# Estimates from a network trained on simulations for possibly hypothetical materials

ML-r2SCAN with HSE06 band edges run on Ca2Ge3O8 (space group C2/m), Ca_i defect, at the chemical potential limit most favorable to the defect (remark: further charges may be stable) finished: formation energy with Fermi level in mid gap = 2.9 eV
ML-r2SCAN with HSE06 band edges run on P2S6Zr (space group P42/m), F_S defect, at the chemical potential limit most favorable to the defect (remark: further charges may be stable) finished: formation energy with Fermi level in mid gap = 1.1 eV
ML-r2SCAN with HSE06 band edges run on As2CdRbTi (space group Cmmm), C_As defect, at the chemical potential limit most favorable to the defect (remark: further charges may be stable) finished: formation energy with Fermi level in mid gap = 2.4 eV
ML-r2SCAN with HSE06 band edges run on LaCOB (space group Cm), Zr_La defect, at the chemical potential limit most favorable to the defect (remark: further charges may be stable) finished: formation energy with Fermi level in mid gap = 0.0 eV
ML-r2SCAN with HSE06 band edges run on Se5Sr2Y2 (space group P-42m), Se_i defect, at the chemical potential limit most favorable to the defect (remark: further charges may be stable) finished: formation energy with Fermi level in mid gap = 1.2 eV
an ML model of the study of a defect (r2SCAN, against HSE06's band edges) run on Bi3Ga5O12 (space group Ia-3d), C_i defect (remark: further charges may be stable) finished: defect's formation energy in mid-gap, under the growth that favours it = 4.8 eV
ML-r2SCAN with HSE06 band edges run on K3NaTa4O12 (space group Im-3m), interstitial Ta, in the growth that favours it most (remark: further charges may be stable) finished: formation energy with Fermi level in mid gap = -1.8 eV
ML-r2SCAN with HSE06 band edges run on BaCa5O6 (space group C2/m), Li_Ca defect, at the chemical potential limit most favorable to the defect (remark: further charges may be stable) finished: formation energy with Fermi level in mid gap = -0.1 eV
ML-r2SCAN+rVV10 with HSE06 band edges run on Sr2NiHfS5 (space group Cmc21), Tm on Ni's site, in the growth that favours it most (remark: further charges may be stable) finished: formation energy with Fermi level in mid gap = 1.0 eV
an ML model of the study of a defect (r2SCAN, against HSE06's band edges, with one trapped carrier's self-interaction removed) run on Ba3SrTi4O12 (space group I4mm), Fe on Ti's site (remark: further charges may be stable) finished: defect's formation energy in mid-gap, under the growth that favours it = 0.1 eV
an ML model of the study of a defect (r2SCAN, against HSE06's band edges) run on Cu3PSe2S2 (space group Pmn21), N on P's site (remark: further charges may be stable) finished: defect's formation energy in mid-gap, under the growth that favours it = 2.8 eV
ML-r2SCAN with HSE06 band edges run on K4CdV5O15Cl (space group P4), N on O's site, in the growth that favours it most (remark: further charges may be stable) finished: formation energy with Fermi level in mid gap = 3.4 eV
ML-r2SCAN with HSE06 band edges run on Cu3S4V (space group P-43m), Sb_S defect, at the chemical potential limit most favorable to the defect (remark: further charges may be stable) finished: formation energy with Fermi level in mid gap = 1.7 eV
an ML model of the study of a defect (r2SCAN, against HSE06's band edges, with one trapped carrier's self-interaction removed) run on Al2GaP3 (space group Cc), Co_Ga defect (remark: further charges may be stable) finished: defect's formation energy in mid-gap, under the growth that favours it = 1.5 eV
ML-r2SCAN with HSE06 band edges run on SbNaF4 (space group C2/c), S on F's site, in the growth that favours it most (remark: further charges may be stable) finished: formation energy with Fermi level in mid gap = 1.9 eV
ML-r2SCAN+rVV10 with HSE06 band edges run on As2Ba (space group Pc), O_As defect, at the chemical potential limit most favorable to the defect (remark: further charges may be stable) finished: formation energy with Fermi level in mid gap = 1.7 eV